Surrogate-model predictions

{"compound": "Im-3m Li(111) on P63/mmc WSe2(0001)", "method": "ML-predicted r2SCAN+rVV10", "remark": "this method failed a lab check: work of separation", "work of separation [J/m²]": 0.79}